Neural-network predictions for materials that may not exist (not calculations):

## amorphous B0.5Al0.19Ti0.19Si0.12O1.66
ML-r2SCAN results
remark: a learned potential made the glass
dielectric constant κ (static): 6.22